Machine-learning estimates for materials that may not exist (not simulated directly)

| Formula | Theory | Remark | E_form [eV per atom] |
|---|---|---|---|
| amorphous La58Ge30Ti12 oxynitride with 21% N | ML-DFT-r2SCAN | a learned potential made the glass | -2.72 |
| amorphous Si50Mg40Ti10 oxynitride with 30% N | ML-DFT-r2SCAN | a learned potential made the glass | -2.35 |
| melt-quenched amorphous Se0.73Si0.14Ge0.13 | ML-r2SCAN+D3 | a learned potential made the glass | -0.23 |
| melt-quenched amorphous As0.28Te0.28Se0.24Sb0.2 | ML-r2SCAN+D3 | a learned potential made the glass | 0.00 |
| amorphous La42Al37Si21 oxide | ML-DFT-r2SCAN | a learned potential made the glass | -3.38 |
| amorphous Si43Y35Ir22 oxide | ML-DFT-r2SCAN | a learned potential made the glass | -2.96 |
| melt-quenched amorphous silicon magnesium yttrium oxynitride (Si0.78Mg0.14Y0.08O1.007N0.542) | ML-DFT-r2SCAN | a learned potential made the glass | -2.25 |
| melt-quenched amorphous aluminum silicon oxynitride (Al0.52Si0.48O0.87N0.58) | ML-DFT-r2SCAN | a learned potential made the glass | -2.20 |
| amorphous Si54Ga4Se23S19 | ML-r2SCAN+D3 | a learned potential made the glass | -0.31 |
| melt-quenched amorphous tantalum aluminum lanthanum oxynitride (Ta0.35Al0.33La0.32O1.3N0.367) | ML-DFT-r2SCAN | a learned potential made the glass | -2.81 |
| melt-quenched amorphous silicon strontium lanthanum oxynitride (Si0.49Sr0.29La0.22O1.029N0.381) | ML-DFT-r2SCAN | a learned potential made the glass | -2.71 |
| melt-quenched amorphous As0.43Se0.25Te0.18Ge0.14 | ML-r2SCAN+D3 | a learned potential made the glass | 0.03 |
| melt-quenched amorphous Te0.82Ge0.14Ga0.04 | ML-r2SCAN+D3 | a learned potential made the glass | 0.05 |
| melt-quenched amorphous S0.84Si0.16 | ML-r2SCAN+D3 | a learned potential made the glass | -0.26 |
| melt-quenched amorphous Si0.39S0.31As0.3 | ML-r2SCAN+D3 | a learned potential made the glass | -0.24 |
| melt-quenched amorphous Te0.49S0.26Ge0.25 | ML-r2SCAN+D3 | a learned potential made the glass | -0.05 |
| amorphous Si51Y49 oxynitride with 21% N | ML-DFT-r2SCAN | a learned potential made the glass | -2.94 |
| melt-quenched amorphous silicon scandium oxynitride (Si0.96Sc0.04O0.99N0.66) | ML-DFT-r2SCAN | a learned potential made the glass | -2.09 |
| melt-quenched amorphous Si0.55Y0.28La0.17O1.78 | ML-DFT-r2SCAN | a learned potential made the glass | -3.33 |
| melt-quenched amorphous Se0.49S0.27Ga0.24 | ML-r2SCAN+D3 | a learned potential made the glass | -0.29 |
| melt-quenched amorphous Ge0.46As0.27Si0.27 | ML-r2SCAN+D3 | a learned potential made the glass | -0.19 |
| melt-quenched amorphous Se0.61Te0.19Sb0.11Ga0.09 | ML-r2SCAN+D3 | a learned potential made the glass | -0.12 |
| melt-quenched amorphous silicon aluminum oxynitride (Si0.7Al0.3O1.439N0.274) | ML-DFT-r2SCAN | a learned potential made the glass | -2.61 |
| amorphous Si95Al5 oxynitride with 28% N | ML-DFT-r2SCAN | a learned potential made the glass | -2.30 |
| amorphous Mg47Si38Sr15 oxynitride with 20% N | ML-DFT-r2SCAN | a learned potential made the glass | -2.60 |
| melt-quenched amorphous Te0.41S0.3Si0.12As0.1Sb0.07 | ML-r2SCAN+D3 | a learned potential made the glass | -0.16 |
| melt-quenched amorphous Te0.67As0.22Ge0.11 | ML-r2SCAN+D3 | a learned potential made the glass | 0.11 |
| melt-quenched amorphous Se0.4Sb0.25Ge0.24As0.11 | ML-r2SCAN+D3 | a learned potential made the glass | -0.06 |
| amorphous Sc64Si20Al16 oxide | ML-DFT-r2SCAN | a learned potential made the glass | -3.40 |
| melt-quenched amorphous Te0.4S0.33As0.23Sb0.04 | ML-r2SCAN+D3 | a learned potential made the glass | 0.02 |
| melt-quenched amorphous Al0.39Mg0.37La0.17Si0.07O1.35 | ML-DFT-r2SCAN | a learned potential made the glass | -3.14 |
| melt-quenched amorphous Se0.57Te0.24Fe0.14Sb0.05 | ML-r2SCAN+D3 | a learned potential made the glass | -0.13 |